Surrogate-model predictions

a cubic SrTl(110)/trigonal Ti2O(01-11) stack was studied in estimated r2SCAN+rVV10, where its ideal work of separation equals 1.6 J m-2.
Cu(111) on SnO2-ended BaSnO3(001) (cubic perovskite structure) was studied in estimated r2SCAN+rVV10 (remark: this method failed a lab check: a work of adhesion's change between two substrates), where its ideal work of separation equals 1.54 J m-2.